Task: estimate the ML-r2SCAN+rVV10 result for non-crystalline Sn₀.₇₄Zn₀.₁₅Ge₀.₀₆In₀.₀₅O₁.₈₂ (remark: a learned potential made the glass).
Answer: density 6.39 g/cm³